Surrogate-model predictions for possibly hypothetical materials

ML-HSE06 hybrid DFT run on lanthanum silver selenide (La2Ag2Se3) in C2/m finished: electronic part of the relative permittivity (ε_el) = 8.6
ML-HSE06 hybrid DFT run on lithium dysprosium selenide (LiDySe2) in R-3m finished: electronic part of the relative permittivity (ε_el) = 5.91
ML-PBEsol+U run on magnesium cadmium oxide (Mg3CdO4) in Pm-3m finished: electronic part of the relative permittivity (ε_el) = 4.00
ML-HSE06 hybrid DFT run on RhSeF in C2/m finished: electronic part of the relative permittivity (ε_el) = 7.11
ML-r2SCAN meta-GGA run on cesium lanthanum fluoride (CsLaF4) in Pnma finished: ε_∞ (r2SCAN) = 2.44
ML-HSE06 hybrid DFT run on Na3ScF6 in P21/c finished: electronic part of the relative permittivity (ε_el) = 1.95
ML-r2SCANh run on hexagonal Pm2O3 finished: electronic part of the relative permittivity (ε_el) = 4.14
ML-r2SCAN+U and HSE06 run on NaV(SO4)2 in P1 finished: electronic part of the relative permittivity (ε_el) = 2.68
ML-HSE06, on the structure from r2SCAN run on calcium titanium nitride (Ca7TiN6) in Ibam finished: ε_∞ (HSE06) = 5.31
ML-r2SCAN meta-GGA run on KMnScTe3 in Cmcm finished: ε_∞ (r2SCAN) = 7.11
ML-HSE06 hybrid DFT run on zirconium zinc copper oxide (Zr3Zn2Cu3O11) in P21/c finished: electronic part of the relative permittivity (ε_el) = 4.54
ML-r2SCAN meta-GGA run on silver vanadium telluride (Ag3VTe4) in P-43m finished: electronic part of the relative permittivity (ε_el) = 8.1
ML-HSE06 hybrid DFT run on Fr2TlSb4As8Br3O18 in Pc finished: electronic part of the relative permittivity (ε_el) = 3.60
ML-r2SCAN meta-GGA run on X1-Er2SiO5 finished: electronic part of the relative permittivity (ε_el) = 3.52
ML-HSE06 hybrid DFT run on Rb2Al2In2GaF11 in Cm finished: electronic part of the relative permittivity (ε_el) = 2.69
ML-HSE06, on the structure from r2SCAN run on yttrium indium oxide (Y3InO6) in P1 finished: electronic part of the relative permittivity (ε_el) = 3.73